# Machine-learning estimates for known or invented materials (not first-principles results)

glassy Ga/Hf-doped Ta<sub>2</sub>O<sub>5</sub> (2 cation % Ga and 1 cation % Hf) was studied in ML-r2SCAN+rVV10 (remark: a learned potential made the glass), where its Young's modulus (Y) equals 91 GPa.
Within ML-r2SCAN+rVV10, glassy Sn-Zn-Zr-O (cation ratio Sn:Zn:Zr = 42:33:25) (remark: a learned potential made the glass) is found to have a Young's modulus (Y) of 121 GPa.